In place of calculations or measurements, all entries below give a machine-learned model's estimate of what the named method would yield. Some random noise has been added.

Using estimated r2SCAN, we find that the segregation energy (minimum dopant energy over interface sites minus its energy within the semiconductor) for substitutional Al in the interfacial region of Zr3Au/Ge(001) (remark: an idealized interface) is -0.7 eV.
In estimated r2SCAN, the segregation energy associated with Be on the Si sublattice at the interface that SiGe(110) forms with Tl (remark: an idealized interface) is -1.2 eV.
For reference, the estimated r2SCAN interfacial segregation energy (energy at the preferred interface site, taking the semiconductor interior as zero) for the B-on-Si substitution placed at the MnSi (FeSi type)-on-SiGe(001) interface (remark: an idealized interface) is -0.3 eV.
Our estimated r2SCAN estimate of the best-site segregation energy (interface minus semiconductor interior) for Zn at an interstitial site in the interfacial region of ZrSi (FeB type)/Ge(111) (remark: an idealized interface) is -2.7 eV.
Result for the C_i defect sitting between the VSi2 film and the Ge(001) surface (remark: an idealized interface), estimated r2SCAN level, dopant segregation energy: about -3.5 eV.
The estimated r2SCAN value of the segregation energy per atom (most stable interface position minus a position inside the semiconductor) for BeAu (relaxed from COD 1510595) on Si(001) with the Al_i defect at the interface (remark: an idealized interface) is -2.7 eV.
Note on the Sb_Ge substitutional defect at the junction of CoSi2 and Ge(001) (remark: an idealized interface): energy of segregation (dopant at the optimal interface site minus dopant in the semiconductor) with estimated r2SCAN is -1.0 eV.
What does estimated r2SCAN give for the segregation energy of one Ga atom in place of a host Si atom at the interface between ScB12 and Si(001) (remark: an idealized interface)? -1.6 eV.
Checked the estimated r2SCAN segregation energy (final minus initial energy as the dopant leaves the semiconductor interior for the best interface site) for Se on the Si sublattice at the interface of EuSi2 (ThSi2 type) on Si(001) (remark: an idealized interface) and got about -4.1 eV.
This section concerns an extra Cr atom between lattice sites at the interface between amorphous Al0.6Nd0.4O1.5 and Si(001) (remark: an idealized interface; a learned potential made the glass), whose interfacial segregation energy in estimated r2SCAN is about 0.1 eV.
For Sn at a site normally held by Si at the interface of Si(111) with an overlayer of Pt2Ge (remark: an idealized interface), estimated r2SCAN gives the dopant segregation energy as -0.3 eV.
The table lists the estimated r2SCAN segregation energy for the As-on-Si substitution located at the SiGe(001)/HfSi (FeB type) boundary (remark: an idealized interface) as about -0.9 eV.
Turning to In on the Si sublattice at the boundary between Si(110) and a film of Ta (remark: an idealized interface), the estimated r2SCAN dopant segregation energy amounts to -1.3 eV.
Within the estimated r2SCAN approximation, the segregation energy (negative when the best interface site is more stable than a site inside the semiconductor) for interstitial Pt at the junction of NiGe (MnP type) and Si(111) (remark: an idealized interface) takes the value about -2.03 eV.
With the estimated r2SCAN functional, the bulk-to-interface transfer energy (dopant energy at the best interface site minus that in the semiconductor) for As occupying one Si site at the boundary between Si(110) and a film of LaIr2 (remark: an idealized interface) works out to about -0.7 eV.
